Machine-learning estimates, not calculations

Formula	Space group	Case	Functional	Result
α-Al2O3	-	substitutional Zn on the Al site adjacent to Fe occupying one Al site	estimated HSE06	binding energy (attraction positive) for Fe_Al(0) + Zn_Al(-1) → Fe_Al–Zn_Al(-1) 0.13 eV
C	Fd-3m	Al on C's site next to F on C's site	surrogate HSE06	binding energy associated with Al_C(-1) + F_C(+2) → Al_C–F_C(+1) 5.55 eV
cubic Y2O3	Ia-3	Hf atom occupying an Y site next to a K_i interstitial	surrogate HSE06	neutral complex dissociation energy 0.65 eV
alpha-quartz SiO2	P3221	extra Fe atom between lattice sites as a nearest neighbour of the Al-on-Si substitution	ML-HSE06	binding energy in the neutral charge state 4.44 eV
A-La2O3	-	fluorine substituting for oxygen paired with scandium on the lanthanum site	surrogate HSE06	binding energy (positive if they attract) (F_O(+1) + Sc_La(0) → F_O–Sc_La(+1)) 0.22 eV
B1 MgO	-	Lu occupying one Mg site in the first coordination shell of the Mg vacancy	ML-HSE06	Fermi-level-dependent binding energy at the valence band's top 0.08 eV
monoclinic HfO2	-	As occupying one O site directly beside the H_i defect	estimated HSE06	complex binding energy, As_O(+5) + H_i(+1) → As_O–H_i(+6) -0.74 eV
h-BN	-	substitutional Y on the B sublattice beside substitutional K on the B sublattice	estimated HSE06	charge-neutral pair binding energy 1.94 eV
Cu2O	Pn-3m	substitutional F on the O site paired with the Ti-on-Cu substitution at nearest-neighbour distance	ML-HSE06	binding energy for F_O(0) + Ti_Cu(+1) → F_O–Ti_Cu(+1) 0.15 eV
3C-SiC	-	single In atom replacing C in the first coordination shell of a single Ni interstitial	ML-estimated HSE06	binding energy evaluated at the valence band's top 0.02 eV
β-Si3N4	-	C substituting for Si with the Sn_Si substitutional defect as its nearest neighbour	ML-estimated HSE06	complex binding energy, C_Si(-2) + Sn_Si(-2) → C_Si–Sn_Si(-4) -0.02 eV
β-Ga2O3	-	K on Ga's site next to interstitial Co	ML-HSE06	complex binding energy for total charge +2 0.56 eV
monoclinic ZrO2	-	one Li atom in an interstitial position adjacent to Nb substituting for Zr	ML-predicted HSE06	reaction energy gain for Nb_Zr(+1) + Li_i(+1) → Nb_Zr–Li_i(+2) -0.05 eV
wurtzite AlN	P63mc	nearest-neighbor pair of a Li interstitial and an Al vacancy	ML-predicted HSE06	binding energy (positive if they attract) (between neutral defects) 6.02 eV
wurtzite GaN	-	single Hf atom replacing Ga as a nearest neighbour of Hf on the Ga sublattice	ML-predicted HSE06	binding energy for all-neutral constituents -0.17 eV
crystalline InGaZnO4, with Ga and Zn ordered in rows	-	Ba on In's site next to Sn on Ga's site	estimated HSE06	complex binding energy, Ba_In(0) + Sn_Ga(+1) → Ba_In–Sn_Ga(+1) 0.07 eV
zinc-blende CdTe	-	S_Te-Na_i pair	estimated HSE06	complex binding energy for total charge +1 0.04 eV
zinc-blende InP	-	single H interstitial in the first coordination shell of an interstitial O atom	ML-estimated HSE06	binding energy for E_F pinned at the conduction band's bottom 0.39 eV
bixbyite In2O3	Ia-3	1NN complex of the Ge-on-In substitution with Y substituting for In	estimated HSE06	binding energy (positive if they attract) (between neutral defects) 0.08 eV
2H-WSe2	-	Al on the W sublattice as a nearest neighbour of one Mn atom in an interstitial position	ML-estimated HSE06	binding energy with the Fermi level at mid-gap 2.95 eV
Hf0.5Zr0.5O2 in hafnia's polar orthorhombic form, with Hf and Zr in alternate (001) planes	-	complex of an Ag_Hf substitution and Sc on the Hf site	surrogate HSE06	binding energy when E_F lies at mid-gap -0.34 eV
zinc-blende SiGe	-	interstitial oxygen beside silver on the germanium site, an ordered alloy	ML-HSE06	binding energy (positive if they attract) (Ag_Ge(-1) + O_i(0) → Ag_Ge–O_i(-1)) 0.55 eV
tungstenite (WS2)	P63/mmc	Cu_i interstitial paired with interstitial N	ML-estimated HSE06	binding energy for E_F pinned at the conduction band's bottom 1.03 eV
zinc-blende GaAs	-	nearest-neighbor pair of interstitial oxygen and a hafnium atom occupying a gallium site	surrogate HSE06	binding energy of the pair in charge state +1 0.36 eV
wurtzite ZnO	P63mc	Y on the Zn sublattice adjacent to the Cd_Zn substitutional defect	estimated HSE06	complex binding energy, Cd_Zn(0) + Y_Zn(+1) → Cd_Zn–Y_Zn(+1) 0.06 eV